Estimated by a model fitted to DFT

{"formula": "4H-SiC", "sg": "P63mc", "case": "Bi on Si's site next to interstitial N", "xc": "ML-HSE06", "E_bind (positive means attraction) for Bi_Si⁻ + N_i⁻ → (Bi_Si-N_i)²⁻ [eV]": -0.01}
{"formula": "wurtzite aluminum nitride", "sg": "#186", "case": "Sn atom occupying an Al lattice site paired with a Cl atom occupying a N lattice site (Sn_Al–Cl_N)", "xc": "estimated HSE06", "E_bind (positive means attraction) for neutral pair from neutral constituents [eV]": 2.24}
{"formula": "zinc-blende ZnS", "sg": "F-43m", "case": "La on Zn's site next to interstitial Na", "xc": "ML-predicted HSE06", "E_bind (positive means attraction) for neutral pair from neutral constituents [eV]": -0.06}
{"formula": "β-silicon nitride", "case": "silicon–nitrogen divacancy (Vac_Si–Vac_N)", "xc": "ML-predicted HSE06", "E_bind (positive means attraction) for Fermi level at the valence band maximum [eV]": 2.78}
{"formula": "zinc-blende indium phosphide", "sg": "#216", "case": "Ga atom occupying a P lattice site paired with a B atom occupying an In lattice site (Ga_P–B_In)", "xc": "estimated HSE06", "E_bind (positive means attraction) for Fermi level in the middle of the gap [eV]": 0.68}
{"formula": "hafnium oxide", "sg": "#29", "case": "Zr atom occupying a Hf lattice site paired with a Na atom occupying a Hf lattice site (Zr_Hf–Na_Hf)", "xc": "ML-estimated HSE06", "E_bind (positive means attraction) for Fermi level at the host's own trapped hole's level [eV]": 0}
{"formula": "IGZO", "sg": "#10", "case": "Ti atom occupying a Zn lattice site paired with a Se atom occupying an O lattice site (Ti_Zn–Se_O), atomically ordered alloy", "xc": "estimated HSE06", "E_bind (positive means attraction) for Se_O⁰ + Ti_Zn²⁺ → (Se_O-Ti_Zn)²⁺ [eV]": -0.12}
{"formula": "HZO", "sg": "#7", "case": "P atom occupying an O lattice site paired with a Mn atom occupying a Hf lattice site (P_O–Mn_Hf), atomically ordered alloy", "xc": "ML-HSE06", "E_bind (positive means attraction) for Fermi level in the middle of the gap [eV]": 1.68}
{"formula": "theta-Al2O3", "sg": "C2/m", "case": "Fe on Al's site next to Te on O's site", "xc": "ML-estimated HSE06", "E_bind (positive means attraction) for Fe_Al⁺ + Te_O⁴⁺ → (Fe_Al-Te_O)⁵⁺ [eV]": 0.45}
{"formula": "rhombohedral LaAlO3", "sg": "R-3c", "case": "Na on La's site next to Sr on La's site", "xc": "estimated HSE06", "E_bind (positive means attraction) for Na_La⁰ + Sr_La⁻ → (Na_La-Sr_La)⁻ [eV]": 0.42}
{"formula": "wurtzite zinc oxide", "sg": "#186", "case": "Mg atom occupying a Zn lattice site paired with a Ge atom occupying a Zn lattice site (Mg_Zn–Ge_Zn)", "xc": "ML-HSE06", "E_bind (positive means attraction) for Ge_Zn⁰ + Mg_Zn⁰ → (Ge_Zn-Mg_Zn)⁰ [eV]": -0.01}
{"formula": "α-quartz germanium dioxide", "sg": "#152", "case": "Li interstitial paired with a S atom occupying an O lattice site (Li_i–S_O)", "xc": "ML-HSE06", "E_bind (positive means attraction) for S_O²⁺ + Li_i⁺ → (S_O-Li_i)³⁺ [eV]": -1.14}